Q: What does ML-HSE06 give for CdGeO2(OH)2 (Cc)?
A: The predicted electronic band gap is 4.22 eV.